Estimated by a model fitted to DFT

Task: estimate the surrogate r2SCAN+rVV10 result for orthorhombic TiSi (001)/hexagonal Ta₄AlC₃ (0001).
Answer: ideal work of separation 3.91 J m⁻²

Q: What does surrogate r2SCAN+rVV10 give for tetragonal SnO (001)/cubic ZnGa₂O₄ (100)?
A: The ideal work of separation is 0.81 J m⁻².

Task: estimate the surrogate r2SCAN+rVV10 result for tetragonal TiSb₂ (112)/monoclinic Ta₂O₅ (100) (remark: this method failed a lab check: work of separation).
Answer: ideal work of separation 1.24 J m⁻²

Q: What does surrogate r2SCAN+rVV10 give for bct In (101)/B1 LiH (100) (remark: this method failed a lab check: work of separation)?
A: The ideal work of separation is 0.4 J m⁻².

Q: What does surrogate r2SCAN+rVV10 give for Pnma NiSi(111) on Pm-3m TbMg(100)?
A: The ideal work of separation is 3.5 J m⁻².

Task: estimate the surrogate r2SCAN+rVV10 result for hexagonal Ti (0001)/cubic CoSi₂ (110).
Answer: ideal work of separation 4.84 J m⁻²

Task: estimate the surrogate r2SCAN+rVV10 result for trigonal CaMg₂As₂ (101̄1)/rhombohedral Cs₂O (101̄4).
Answer: ideal work of separation 1.15 J m⁻²

Q: What does surrogate r2SCAN+rVV10 give for Co2Si-type Ni₂Ge (001)/δ-TaNi₃ (100)?
A: The ideal work of separation is 4.14 J m⁻².

Task: estimate the surrogate r2SCAN+rVV10 result for R-3m KErTe2(11-20) on C2/m Sc2Si2O7(110).
Answer: ideal work of separation 0.59 J m⁻²

Task: estimate the surrogate r2SCAN+rVV10 result for tetragonal Hf₂Ge (101)/tetragonal Nb₃Si (100).
Answer: ideal work of separation 3.43 J m⁻²

Task: estimate the surrogate r2SCAN+rVV10 result for hexagonal MoP (101̄1)/hexagonal Tc (0001).
Answer: ideal work of separation 4.44 J m⁻²

Task: estimate the surrogate r2SCAN+rVV10 result for C2/m TaAs2(20-1) on R-3m KNdTe2(10-14) (remark: this method failed a lab check: work of separation).
Answer: ideal work of separation 0.69 J m⁻²